Q: What does ML-r²SCAN+rVV10 with HSE06 band edges give for the ZnF2(110)–Cr(110) interface?
A: The electron barrier is 1.5 eV.

Task: estimate the ML-r²SCAN+rVV10 with HSE06 band edges result for the Hf-ended SrHfO3(101)–Ga(010) interface.
Answer: electron barrier 2.4 eV

Q: What does ML-r²SCAN+rVV10 with HSE06 band edges give for the BeAl2O4(101)–Na(110) interface?
A: The electron barrier is 3.5 eV.

Task: estimate the ML-r²SCAN+rVV10 with HSE06 band edges result for the MgGa2O4(001)–Pt(111) interface.
Answer: electron barrier 2.4 eV

Q: What does ML-r²SCAN+rVV10 with HSE06 band edges give for the SrO(110)–TiAl(101) interface?
A: The electron barrier is 0.7 eV.

Q: What does ML-r²SCAN+rVV10 with HSE06 band edges give for the corundum-structured Ga2O3(0001)–Pt3Sn(111) interface?
A: The electron barrier is 2.1 eV.

Q: What does ML-r²SCAN+rVV10 with HSE06 band edges give for the SrMoO4(112)–W(110) interface?
A: The electron barrier is 0.8 eV.

Task: estimate the ML-r²SCAN+rVV10 with HSE06 band edges result for the CaTiO3(001)–Au(111) interface.
Answer: electron barrier 0.9 eV

Q: What does ML-r²SCAN+rVV10 with HSE06 band edges give for Y(0001) on BeO(11−20) (wurtzite structure)?
A: The electron barrier is 4.1 eV.

Q: What does ML-r²SCAN+rVV10 with HSE06 band edges give for the BaO-ended BaSnO3(001)–Cu3Au(111) interface?
A: The electron barrier is 0.1 eV.

Q: What does ML-r²SCAN+rVV10 with HSE06 band edges give for Cu(001) on Si3N4(10−10) (α-silicon nitride structure)?
A: The electron barrier is 4.0 eV.

Q: What does ML-r²SCAN+rVV10 with HSE06 band edges give for the GaPO4(01−12)–Au(001) interface?
A: The electron barrier is 2.8 eV.